SrV8As6 (I41/a, #88)
functional: ML-r2SCAN+rVV10
estimated fundamental gap including spin–orbit effects: 0.0 eV

Ag3RhI2Cl6 (C2/m, #12)
functional: ML-r2SCAN+rVV10
estimated fundamental gap including spin–orbit effects: 0.0 eV